According to an ML model of a dielectric-dependent hybrid with spin–orbit coupling, the interface of Sr0.5Ca0.5TiO3 with BiSc0.25In0.75O3, pseudomorphic on BiSc0.25In0.75O3(001) (remark: this method failed a lab check) has a hole barrier from the first layer into the second of -0.42 eV. According to an ML model of a dielectric-dependent hybrid with spin–orbit coupling, Na0.5Ag0.5TaO3/YInO3 on AgNbO3(001) (remark: this method failed a lab check) has a hole barrier from the first layer into the second of 0.29 eV. According to an ML model of a dielectric-dependent hybrid with spin–orbit coupling, the interface of SrZr0.25Ge0.75O3 with K0.5Ag0.5SbO3, pseudomorphic on CaZr0.75Ti0.25O3(001) (remark: this method failed a lab check) has a hole barrier from the first layer into the second of -0.51 eV. At the ML model of a dielectric-dependent hybrid with spin–orbit coupling level, the interface of KTa0.25Sb0.75O3 with PbTi0.25Ge0.75O3, pseudomorphic on KTa0.25Sb0.75O3(001) (remark: this method failed a lab check) shows a hole barrier from the first layer into the second of -1.52 eV. At the ML model of a dielectric-dependent hybrid with spin–orbit coupling level, the interface of La0.5Y0.5ScO3 with potassium tantalate, pseudomorphic on Sr0.5Pb0.5Hf0.5Ti0.5O3(001) (remark: this method failed a lab check) shows a hole barrier from the first layer into the second of -0.01 eV. According to an ML model of a dielectric-dependent hybrid with spin–orbit coupling, the interface of β-(In0.25Ga0.75)2O3 with β-(Al0.75Ga0.25)2O3, pseudomorphic on β-Al0.5In0.25Ga1.25O3(010) (remark: this method failed a lab check) has a hole barrier from the first layer into the second of 0.19 eV. According to an ML model of a dielectric-dependent hybrid with spin–orbit coupling, the interface of silver tantalate with strontium hafnate, pseudomorphic on LaScO3(001) (remark: this method failed a lab check) has a hole barrier from the first layer into the second of 1.06 eV. At the ML model of a dielectric-dependent hybrid with spin–orbit coupling level, the interface of strontium hafnate with LaLu0.75Y0.25O3, pseudomorphic on BaTiO3(001) (remark: this method failed a lab check) shows a hole barrier from the first layer into the second of -0.92 eV.